Estimates, from a fitted model

For each compound: ML-estimated bandgap [electronvolts]; ML-estimated volume per atom [Å³]; ML-estimated ΔH_f [eV/atom]
Ni$_{0.15}$Cu$_{1.85}$O is 2.4 12.57 -0.64
VZn$_{0.2}$Cu$_{1.8}$BiO$_{6}$ is 1.9 12.74 -1.56
Cu$_{0.881}$Ga$_{5.494}$Al$_{0.05}$Se$_{7.575}$ is 1.9 23.8 -0.74
Ga$_{1.96}$Al$_{0.04}$S$_{3}$ is 3.0 21.5 -1.05
orthorhombic Tl$_{2}$AgPS$_{4}$ (Fddd, no. 70) is 2.4 24.5 -0.39
SrGd$_{2}$Si$_{2.5}$Ge$_{0.5}$Te$_{10}$ is 0.9 31.6 -0.83
Mg$_{2}$AgIn$_{0.75}$Al$_{0.25}$S$_{4}$ is 3.0 22.9 -1.14
CdSb$_{2}$H$_{4}$C$_{4}$I$_{2}$ is 2.0 20.3 0.09
AlS$_{3}$Tl is 2.3 24.8 -0.80
YBi2FO4 (P4/mmm) is 2.6 15.08 -2.38
GaP0.95Bi0.05 is 2.0 20.7 -0.48
Sb0.5La0.5TeI is 1.2 37.2 -0.95
Sc3CoGaS7 (P63) is 1.4 19.31 -1.61
Hf0.99Mn0.01O2 is 5.5 11.38 -3.89
KH$_{2}$ is 5.7 17.60 -0.25
Cs$_{0.96}$RbTl$_{0.04}$P$_{2}$Se$_{8}$ is 2.2 31.3 -0.56